{"formula": "Ni₇Cr₁₂C₂₆N₆", "sg": "Cmmm", "xc": "ML-DFT-r2SCAN", "K_0 [GPa]": 225}